Estimated by a model fitted to DFT

Calculations on As on N's site next to interstitial N in wurtzite AlN with ML-HSE06 (remark: shallow levels aren't counted) yield a transition level below conduction band (+3/+2) of 4.65 eV. With ML-r2SCAN, we obtain for the Zr interstitial in charge state 0 in zinc-blende BAs a diffusion barrier of 2.67 eV. With estimated HSE06, we obtain for the first-neighbour pair formed by the Ta-on-Mo substitution and the La_Mo substitutional defect in 2H-MoS2 (P63/mmc) an energy lowering upon pairing, La_Mo(+1) + Ta_Mo(-1) + h⁺ → La_Mo–Ta_Mo(+1) of 0.58 eV. With surrogate HSE06, we obtain for the 1NN complex of the Re_Ti substitutional defect with Zn substituting for Ti in rutile TiO2 (P42/mnm) an energy gain upon Re_Ti(+2) + Zn_Ti(-2) → Re_Ti–Zn_Ti(0) of 0.47 eV. Calculations on the Co_i defect directly beside interstitial F in diamond cubic Si (Fd-3m) with estimated HSE06 (remark: shallow levels aren't counted) yield a +2/0 charge-state transition energy above the VBM of 0.26 eV. With estimated HSE06, we obtain for the 1NN complex of S substituting for Ge with Nb substituting for Ge in diamond-cubic Ge (Fd-3m) (remark: shallow levels aren't counted) a ε(0/-1) measured down from the conduction band edge of 0.01 eV. With ML-estimated HSE06, we obtain for Na on Si's site next to Zr on Si's site in alpha-quartz SiO2 (P3221) (remark: shallow levels aren't counted) a CBM-referenced depth of ε(-2/-3) of 3.53 eV. With ML-estimated HSE06, we obtain for one Cr atom in an interstitial position paired with a single H interstitial at nearest-neighbour distance in monoclinic ZrO2 (remark: shallow levels aren't counted) a E(+4/+3) − E_VBM of 1.7 eV. With estimated HSE06, we obtain for K at an interstitial site adjacent to Al substituting for C in C (Fd-3m) (remark: shallow levels aren't counted) a transition level above valence band (+1/0) of 0.48 eV. Calculations on Nb on Hf's site next to interstitial K in monoclinic HfO2 with surrogate HSE06 (remark: shallow levels aren't counted) yield a position of the +1/0 level above the VBM of 4.18 eV. Calculations on a nitrogen interstitial beside a hydrogen atom at an interstitial site in 2H-WSe2 (P63/mmc) with ML-predicted HSE06 yield a neutral-state association energy of 2.04 eV. With surrogate HSE06, we obtain for a vacancy of Mg next to a vacancy of O in rock-salt MgO (remark: shallow levels aren't counted) a ε(-1/-2) referenced to the valence band edge of 5.05 eV.